Machine-learning estimates, not calculations

Compound & Functional & Work of separation [J m⁻²] \\
\hline
Nb5Se4(110) (I4/m) on a PdHg(110) (P4/mmm) substrate & ML-estimated r2SCAN+rVV10 & 1.17 \\